{"compound": "amorphous As20Sb21S59", "method": "an ML model of a learned potential", "density ρ [g/cm^3]": 3.5}
{"compound": "Ga32Ge31Se37 glass", "method": "ML-r2SCAN+rVV10", "remark": "a learned potential made the glass", "per-atom formation energy [eV/atom]": -0.3}
{"compound": "Ti5TaN3", "space_group": "P-3m1", "method": "ML-r2SCAN", "modulus of rigidity (G) [GPa]": 103}
{"compound": "Th3TiGe5", "space_group": "P6/mmm", "system": "neutral Ti vacancy, Ti-rich", "method": "ML-r2SCAN", "energy of formation [eV]": 2.2}